# ML estimates for possibly hypothetical materials (not calculations)

We ran ML-r²SCAN on CrRhYSe6 (space group P42nm) and found that its Θ_CW is 80 K.

When LaPdPt2Ga2 (space group P-3m1) is calculated with ML-r²SCAN, the reflectivity at the dip wavelength is 43.7 %.

We ran ML-r²SCAN on La2InTlO6 (space group P21/c) (at 300 K) and found that its lattice thermal conductivity is 2.52 W/(m·K).

When Zr4Sn2O (space group C2/m) is calculated with ML-r²SCAN, the Young's modulus (Y) is 145 GPa.